Compound	Symmetry	Functional	Cohesive energy with spin-orbit coupling [eV/atom]
Sc4ZnAlN2	P-6m2	ML-r²SCAN	5.04
Cu6AlSn	P4/mmm	ML-r²SCAN	3.82
Hf2Nb3Pt	R-3m	ML-r²SCAN	6.47
Pt2GeAsS2	P2_1	ML-r²SCAN	4.32